* TiZn8Ag16Si7Se32 (No. 82): ML-r2SCAN bulk modulus 56 GPa
* stannite-type ZnCu2GeTe4: ML-r2SCAN bulk modulus 54 GPa
* Ga4CuAgBi2 (Cmcm): ML-r2SCAN+rVV10 bulk modulus 64 GPa
* Te16SeO47 (No. 1): ML-r2SCAN bulk modulus 109 GPa
* Sr5La14Sn9P21Rh28 (No. 115): ML-r2SCAN bulk modulus 115 GPa
* Na2Cr2HfS6 (sodium chromium hafnium sulfide) (No. 12): ML-r2SCAN+D4 bulk modulus 49.8 GPa
* Cd3Se2S (No. 9): ML-r2SCAN bulk modulus 55 GPa
* Sr-Al compound Sr53Al27 (No. 216): ML-r2SCAN bulk modulus 23.2 GPa
* Co-Ni compound Co24Ni5 (No. 217): ML-r2SCAN bulk modulus 212 GPa
* LaPd4Ge2Sn (No. 123): ML-r2SCAN bulk modulus 120 GPa
* Pt4PdPr4LiBa8 (No. 216): ML-r2SCAN+rVV10 bulk modulus 23.6 GPa
* Zr3Ni5Sn5Sb2 (zirconium nickel tin antimonide) (No. 189): ML-r2SCAN bulk modulus 118 GPa